Values estimated by a neural network for real and hypothetical materials (not first-principles results).

Compound & Theory & Interfacial energy [J m-2] \\
\hline
IrGe/O-terminated diamond(111) interface & ML-DFT (r2SCAN) & -2.1 \\